Estimated by a model fitted to DFT

At the estimated r²SCAN+rVV10 level, NbGa₃(112) on TaRu(110) shows a work of separation of 4.19 J/m².
At the estimated r²SCAN+rVV10 level, CuAl(001) on Ir(111) shows a work of separation of 4.44 J/m².
At the estimated r²SCAN+rVV10 level, OsAs₂(010) on MgGeP₂(110) shows a work of separation of 1.85 J/m².
According to estimated r²SCAN+rVV10, CuMnAs(001) on Si(110) (remark: this method failed a lab check: work of separation) has a work of separation of 2.88 J/m².
At the estimated r²SCAN+rVV10 level, YPt₂(111) on Ti₂O(0001) shows a work of separation of 5.05 J/m².
At the estimated r²SCAN+rVV10 level, HfMo₂(110) on LiZn(110) shows a work of separation of 2.92 J/m².
According to estimated r²SCAN+rVV10, P6422 TaSi2(10-10) on Pm-3m CsHgF3(110) (remark: this method failed a lab check: work of separation) has a work of separation of 3.11 J/m².
According to estimated r²SCAN+rVV10, ZrW₂(100) on NaH(100) (remark: this method failed a lab check: work of separation) has a work of separation of 1.38 J/m².
At the estimated r²SCAN+rVV10 level, Pm-3m CoAl(110) on Fm-3m MnO(100) (remark: this method failed a lab check: work of separation) shows a work of separation of 1.41 J/m².
According to estimated r²SCAN+rVV10, Ni₃Se₂(01-12) on YPt₂(100) has a work of separation of 2.48 J/m².
At the estimated r²SCAN+rVV10 level, InSb(110) on RbNdO₂(10-14) shows a work of separation of 0.48 J/m².
According to estimated r²SCAN+rVV10, Zr₂Ni(101) on Cu(111) has a work of separation of 3.3 J/m².
According to estimated r²SCAN+rVV10, F-43m AlP(110) on P-3m1 CaCd2P2(0001) has a work of separation of 0.8 J/m².
According to estimated r²SCAN+rVV10, P63/mmc AuSn(0001) on Fd-3m Si(111) (remark: this method failed a lab check: work of separation) has a work of separation of 2.4 J/m².
At the estimated r²SCAN+rVV10 level, ilmenite-type CaSnO₃(10-14) on Li₂AgSb(110) shows a work of separation of 0.98 J/m².
At the estimated r²SCAN+rVV10 level, Cccm SrGa2Te4(010) on P42/mnm MgF2(110) shows a work of separation of 0.37 J/m².
According to estimated r²SCAN+rVV10, P4/mbm Hf3Ge2(111) on Pm-3m LaSn3(110) has a work of separation of 2.38 J/m².
At the estimated r²SCAN+rVV10 level, MnAl(201) on MnIr(110) shows a work of separation of 3.97 J/m².
According to estimated r²SCAN+rVV10, CaBr₂(010) on BaS₃(100) has a work of separation of 0.8 J/m².
At the estimated r²SCAN+rVV10 level, AlInP₂(100) [zincblende (110)] on BaSnO₃(110) shows a work of separation of 1.99 J/m².
According to estimated r²SCAN+rVV10, Nb₄N₅(001) on RhSi(100) has a work of separation of 2.07 J/m².
According to estimated r²SCAN+rVV10, Sr₂Ta₂O₇(010) on MgAl₂O₄(100) has a work of separation of 1.08 J/m².
According to estimated r²SCAN+rVV10, RhTe(10-10) on AuSn(10-11) has a work of separation of 1.19 J/m².
At the estimated r²SCAN+rVV10 level, TiC(100) on HfTe₃(001) shows a work of separation of 0.68 J/m².